Approximate values from a learned model for materials that may not exist:

When the Fe–B antisite pair in B₃FeO₆ (R3̄, no. 148) (charge: 0) is calculated with ML-r2SCAN+U, the energy to exchange two nearby atoms is 2.25 eV.
We ran ML-SCAN on LuGa₄ (Pnma, no. 62) and found that its estimated band gap is 0.00 eV.
When germanium-silicon-selenium glass (70 at.% Ge, 8 at.% Si and 22 at.% Se) is calculated with ML-r2SCAN+rVV10 (remark: a learned potential made the glass), the Young's modulus is 64 GPa.
When a carbon substitutional on oxygen (C_O) in LaInO₃ (Pnma, no. 62) is calculated with ML-r2SCAN with HSE06 band edges (remark: further charges may be stable), the transition level above valence band (0/-1) is 2.96 eV.
We ran ML-r2SCAN+rVV10 on the niobium(110)/HfPdSn(110) interface (remark: this method failed a lab check) and found that its work of separation is 3.67 J/m².
When the rubidium chloride (100)/indium niobate (110) heterojunction, lattice match 2 is calculated with ML-r2SCAN+rVV10 with HSE06 band edges, the valence offset (film less substrate) is -0.06 eV.
When the Hf₂ZnGe₂ (201̄) surface (C2/m, no. 12) is calculated with ML-RPBE, the adsorption energy of H by RPBE is -0.24 eV.
When a zirconium substitutional on lanthanum (Zr_La) in La₃CuSiS₇ (P6₃, no. 173) is calculated with ML-DD-RSH-CAM (remark: further charges may be stable), the transition level above valence band (+1/0) is 2.27 eV.
We ran ML-DFT-r2SCAN on Mg₆Be₆TeSe₁₁ (Pba2, no. 32) and found that its energy of formation is -1.14 eV/atom.
We ran ML-r2SCAN+rVV10 with HSE06 band edges on MgAu(100)/lead bromide (001) (remark: this method failed a lab check) and found that its electron barrier is 0.46 eV.
When the Hf₇TaTe₇S (010) surface (Fmm2, no. 42) is calculated with ML-RPBE, the adsorption energy of C by RPBE is 1.61 eV.
We ran ML-DFT-r2SCAN on ditungsten boride on top of InGaP₂(001) and found that its interface energy is 1.50 J/m².